Machine-learning estimates, not calculations

formula & functional & remark & W_sep [J m-2] \\
\hline
ZrO2(210) (polar orthorhombic hafnia structure) with a Ga(010) overlayer & ML-predicted r²SCAN+rVV10 & this method failed a lab check: a work of adhesion's change between two substrates & 0.84 \\
cubic CoSi(100)/hexagonal Ru(0001) interface & ML-predicted r²SCAN+rVV10 & - & 4.2 \\
hexagonal Ta4AlC3(0001)/cubic InAs(111)A interface & ML-predicted r²SCAN+rVV10 & this method failed a lab check: work of separation & 3.03 \\
Fm-3m LaTe(100) on P6/mmm NbAu2(10-10) & ML-predicted r²SCAN+rVV10 & - & 2.43 \\
Pm-3m FeNi3(100) on Fd-3m YIr2(110) & ML-predicted r²SCAN+rVV10 & - & 4 \\
C15 NdMg2(110)/fcc Pt(100) interface & ML-predicted r²SCAN+rVV10 & - & 4.54 \\
face-centered cubic Ag(100)/orthorhombic Hf3AlN(021) interface & ML-predicted r²SCAN+rVV10 & - & 2.96 \\
rhombohedral Ca2PI(0001)/trigonal SnS2(0001) interface & ML-predicted r²SCAN+rVV10 & - & 0.16 \\
Pm-3m MgAg(100) on I-42d CuInSe2(110) & ML-predicted r²SCAN+rVV10 & this method failed a lab check: work of separation & 1.23 \\
cubic Laves phase YNi2(110)/orthorhombic Ru2Si(010) interface & ML-predicted r²SCAN+rVV10 & - & 4.14 \\
tetragonal MoSi2(110)/tetragonal PdHg(101) interface & ML-predicted r²SCAN+rVV10 & - & 2.41 \\
NaCl-type NdTe(100)/orthorhombic Pd3S(001) interface & ML-predicted r²SCAN+rVV10 & - & 2.4 \\
Pm-3m TmIn3(100) on P63/mmc Hf2S(10-12) & ML-predicted r²SCAN+rVV10 & - & 2.88 \\
Fm-3m Ni(111) on Fm-3m Ca(100) & ML-predicted r²SCAN+rVV10 & - & 2.63 \\
scheelite-type CaZnF4(001)/tetragonal ZnGeP2(100) interface & ML-predicted r²SCAN+rVV10 & - & 0.87 \\
trigonal Ni2In3(01-11)/cubic Ge(100) interface & ML-predicted r²SCAN+rVV10 & this method failed a lab check: work of separation & 1.88 \\